| crystal | space group | method | remark | predicted smallest direct band-gap energy E$_g$,dir [eV] |
|---|---|---|---|---|
| MnZrSnO$_4$ | P-1 | ML-r²SCAN+rVV10 | - | 1.8 |
| C22H15Cl2O6P | P1 | ML-HSE06 hybrid DFT | - | 4.4 |
| SrCaV2O6 | Pmc21 | ML-HSE06 hybrid DFT | - | 1.7 |
| Cs$_2$LiPuI$_6$ | Fm-3m | ML-HSE06 hybrid DFT | - | 3.0 |
| VFeTcSnCl$_{12}$ | Pnnm | ML-r²SCAN+U+rVV10 | - | 0.8 |
| NdGdSc$_2$Te$_6$ | Pmma | ML-HSE06 hybrid DFT | 4f levels left out | 0.8 |
| Ni$_5$SnO$_7$ | C2/m | ML-r²SCAN+U | - | 2.6 |
| AgSbTeS | Pnma | ML-HSE06 hybrid DFT | - | 1.4 |
| GdSc$_3$O$_6$ | P-42$_1$c | ML-r2SCAN meta-GGA | - | 3.8 |
| IrCa$_2$O$_5$ | Cc | ML-r²SCAN+U | - | 0.8 |
| Te$_6$Os$_6$RuRh$_3$Se$_2$ | Pm | ML-HSE06 hybrid DFT | - | 0.5 |
| Cu24PaAs7S32 | P-42m | ML-HSE06 hybrid DFT | - | 1.1 |